Neither calculated nor measured, every value below is a machine-learned model's estimate of what the named method would find. Some random noise has been added.

Estimated HSE06 hybrid DFT binding energy E$_b$ for neutral defects (isolated defects minus complex) for Mo on Si's site next to interstitial Ru in diamond cubic Si (Fd-3m): 1.8 eV.
We report the estimated HSE06 hybrid DFT full dissociation energy (cost of separating the cluster into a vacancy and individual dopants, all neutral) for the vacancy-centred Be2V cluster in diamond-cubic Ge (#227) as about 1.2 eV.
The estimated r2SCAN meta-GGA prediction for the segregation energy (negative when the best interface site is more stable than a site inside the semiconductor) of platinum at an interstitial site located at the Si(111)/Mo boundary (remark: an idealized interface) is -2.8 eV.
Estimated HSE06 hybrid DFT puts the binding energy of the complex (energy released on pairing) for neutral defects for H_i-S_Te in zinc telluride (ZnTe) at 0.7 eV.
